None of the values below was calculated or measured; each is a machine-learned estimate of what the named method would yield. Some random noise has been added.

For an interface between Hf and Si(001) containing substitutional Bi on the Si site (remark: an idealized interface), the bulk-to-interface segregation energy expected from estimated r2SCAN is -0.9 eV.
Evaluating the segregation energy (final minus initial energy as the dopant leaves the semiconductor interior for the best interface site) for the Cr interstitial sitting between the Tm (hcp) film and the SiGe(001) surface (remark: an idealized interface) with estimated r2SCAN gives -1.4 eV.
Here the minimum segregation energy (interface minus semiconductor interior, at the most favourable site) for the Pt_i defect at the amorphous Hf0.5Zr0.5O1.45N0.36/Si(001) interface (remark: an idealized interface; a learned potential made the glass) is given by estimated r2SCAN as -1.03 eV.
Evaluating the dopant segregation energy (positive if the dopant prefers the semiconductor interior to every interface site) for an extra S atom between lattice sites at the interface that Si(001) forms with amorphous Hf0.5Zr0.5O1.45N0.36 (remark: an idealized interface; a learned potential made the glass) with estimated r2SCAN gives -2.1 eV.
For the NiGe/SiGe(001) heterointerface hosting a single Zn atom replacing Si (remark: an idealized interface), the interfacial segregation energy at the estimated r2SCAN level of theory is about -0.9 eV.
Checked the estimated r2SCAN segregation energy for S at an interstitial site at the plane of contact between YGe and Si(001) (remark: an idealized interface) and got about -3.5 eV.
Note on a single Sc interstitial placed at the Rh (fcc)-on-Ge(001) interface (remark: an idealized interface): interface segregation energy with estimated r2SCAN is -3.5 eV.
This section concerns Sb on the Ge sublattice at the interface that Ge(001) forms with ZrGe (FeB type) (remark: an idealized interface), whose segregation energy per dopant atom in estimated r2SCAN is about -1.4 eV.
In the case of the TiSi (FeB type)/SiGe(110) interface with one Mo atom in an interstitial position (remark: an idealized interface), the segregation energy (dopant energy at the best interface site minus that inside the semiconductor) from estimated r2SCAN is about -2.3 eV.
Note on one Al atom in place of a host Si atom at the interface that SiGe(001) forms with HfGe (remark: an idealized interface): segregation energy per atom (most stable interface position minus a position inside the semiconductor) with estimated r2SCAN is -0.3 eV.
For reference, the estimated r2SCAN interfacial dopant segregation energy for a substitutional Sb atom at the interface between Ni2Ge (Co2Si type) and Si(110) (remark: an idealized interface) is about -0.8 eV.
Modelling Se on a host lattice site at an interface site in the LaSi2/SiGe(110) stack (remark: an idealized interface) with estimated r2SCAN, one finds that the segregation energy (negative when the best interface site is more stable than a site inside the semiconductor) is -3.77 eV.
According to estimated r2SCAN, the bulk-to-interface segregation energy for an interface between Ir (fcc) and Si(111) containing an extra Ta atom between lattice sites (remark: an idealized interface) equals -2.38 eV.
For Se occupying one Si site at the plane of contact between V3Ge and SiGe(001) (remark: an idealized interface), we find the estimated r2SCAN minimum segregation energy (interface minus semiconductor interior, at the most favourable site) to be about -3.5 eV.
If you need the best-site segregation energy (interface minus semiconductor interior) for H at an interstitial site sitting between the YIr film and the Si(001) surface (remark: an idealized interface), estimated r2SCAN gives -2.1 eV.
